Surrogate-model predictions

When a pair made of a carbon interstitial and tantalum replacing hafnium in monoclinic hafnium(IV) oxide is calculated with surrogate HSE (remark: shallow levels aren't counted), the transition level above valence band (-2/-3) is 5.41 eV.
When a pair made of a lithium interstitial and hafnium replacing yttrium in cubic yttrium sesquioxide (Ia-3) is calculated with estimated HSE, the binding energy (positive if they attract) (between neutral defects) is 0.47 eV.
When a pair made of phosphorus replacing gallium and niobium replacing gallium in beta-gallium sesquioxide (C2/m) is calculated with ML-HSE, the binding energy (positive if they attract) (Nb_Ga(+1) + P_Ga(+2) → Nb_Ga–P_Ga(+3)) is -0.46 eV.
We ran ML-predicted HSE on a pair made of an iron interstitial and lithium replacing gallium in wurtzite gallium mononitride (P6_3mc) and found that its binding energy (positive if they attract) (Li_Ga(-1) + Fe_i(+2) → Li_Ga–Fe_i(+1)) is 3.34 eV.
When a pair made of a beryllium interstitial and nitrogen replacing oxygen in alpha-aluminum(III) oxide (R-3c) is calculated with ML-predicted HSE, the binding energy (positive if they attract) (N_O(+3) + Be_i(+2) → N_O–Be_i(+5)) is -1.77 eV.
We ran estimated HSE on palladium interstitial migration in AlN (aluminium nitride) (P6_3mc) (wurtzite, doubly positive) and found that its migration barrier is 1.61 eV.
We ran surrogate HSE on a pair made of indium at a substitutional site and iron at a substitutional site in diamond cubic elemental silicon (Fd-3m) and found that its binding energy (positive if they attract) (Fe_Si(+1) + In_Si(-1) → Fe_Si–In_Si(0)) is 0.81 eV.
When a pair made of a chromium interstitial and the carbon self-interstitial in 4H-carborundum is calculated with ML-estimated HSE, the binding energy (positive if they attract) (C_i(0) + Cr_i(0) → C_i–Cr_i(0)) is 3.14 eV.
When interstitial Co next to interstitial Na in wurtzite ZnO (P63mc) is calculated with ML-estimated HSE, the binding energy (positive if they attract) (Co_i(+1) + Na_i(+1) → Co_i–Na_i(+2)) is -0.39 eV.
When a pair made of tantalum replacing zirconium and boron replacing zirconium in monoclinic zirconium(IV) oxide is calculated with estimated HSE, the binding energy (positive if they attract) (B_Zr(0) + Ta_Zr(+1) → B_Zr–Ta_Zr(+1)) is 0.22 eV.
We ran ML-predicted HSE on a pair made of zinc replacing silicon and copper replacing silicon in alpha-quartz silicon(IV) oxide (P3_221) and found that its binding energy (positive if they attract) (Cu_Si(-1) + Zn_Si(0) → Cu_Si–Zn_Si(-1)) is 1.77 eV.
When a pair made of silicon replacing zirconium and arsenic replacing oxygen in HfZrO4 (hafnium zirconate) (Pc) (ordered arrangement of the alloy atoms) is calculated with estimated HSE (remark: shallow levels aren't counted), the transition level above valence band (+3/+1) is 2.48 eV.